We used a machine-learned model to estimate what the named method would give for every value below; these are not calculations or measurements. Some random noise has been added.

The ML-r²SCAN functional places the work of adhesion (energy per area to part the interface into relaxed surfaces, leaving the impurity where the energy is lower) for the Ru(0001)/HfO₂(1̄11) (baddeleyite structure) boundary decorated with 6.9 zirconium atoms per square nanometre (remark: not checked against measurements) at 1.3 J/m^2.
The ML-HSE06 data give the total binding energy (fully separated minus clustered, neutral charge states throughout) for the dopant-decorated vacancy AsZn2V in Si as about 5.4 eV.
For interstitial vanadium at the interface of MoNi₃ (relaxed from COD 1522820) on Si(110) (remark: an idealized interface), the bulk-to-interface segregation energy at the ML-r²SCAN level of theory is about -2.67 eV.
Using ML-HSE06, we find that the total complex binding energy (summed formation energies of the neutral constituents minus that of the neutral cluster) for a cluster of two Se and one B substituted next to a vacancy in germanium is 4.3 eV.
Within ML-HSE06, the binding energy (positive if they attract) (between neutral defects) for S on Si's site next to S on Si's site in zinc-blende SiGe (F-43m, an ordered alloy) comes to about 0.8 eV.
For reference, the ML-r²SCAN bulk-to-interface transfer energy (dopant energy at the best interface site minus that in the semiconductor) for a single carbon interstitial at the plane of contact between a-HfO₂ and Si₃Ge(001) (remark: an idealized interface; a learned potential made the glass) is -0.65 eV.
With the ML-HSE06 functional, the binding energy (neutral pair from neutral constituents, positive = bound) for Mo_{i}-Ti_{Si} in diamond cubic Si (Fd-3m) works out to 1.6 eV.
